Neural-network predictions (not calculations)

InC2 (Immm), interstitial C (C_i) diffusion, path: the easiest by ML-r²SCAN on a learned potential's paths → migration barrier 0.70 eV